Zr2N (space group P63/mmc), neutral Zr vacancy, Zr-rich | ML-r2SCAN | defect formation energy: 3.20 eV
Ti2Rh2Zn3 (space group C2/m), (001) surface | ML-BEEF-vdW, on RPBE's structures | adsorption energy of H by BEEF-vdW: -0.22 eV
(010) CdGe2MoSSe5 surface (space group Fmm2) | ML-r2SCAN+rVV10 | ionization potential: 5.38 eV
Tb3CuTeS7 (space group P63) | ML-HSE06 (remark: 4f levels left out) | estimated band gap: 1.70 eV
film of Ag2SeO4(001) on Ca(111) | ML-r2SCAN+rVV10 (remark: this method failed a lab check) | work of separation: 4.83 J/m²
amorphous titanium tantalum lead oxide (Ti0.48Ta0.38Pb0.14O2.05) | ML-r2SCAN with HSE06's shift (remark: a learned potential made the glass; this method failed a lab check) | estimated Tauc gap: 4.03 eV
(001) CdIn surface (space group P4/mmm) | ML-r2SCAN | work function: 4.04 eV
AgIn2PSe2 (space group I-4m2), F on Se's site | ML-r2SCAN+rVV10 with HSE06 band edges (remark: further charges may be stable) | transition level above valence band (+1/0): 0.84 eV